Formula; Space group; Theory; Poisson coefficient
PtZnMg2O4; I-42m; ML-r2SCAN+U; 0.39
Bi2Np6SbTe3; C2/m; ML-r2SCAN+rVV10; 0.26
W2BP; P4mm; ML-r2SCAN meta-GGA; 0.24
Ga6Mn6Hf; P6/mmm; ML-r2SCAN meta-GGA; 0.18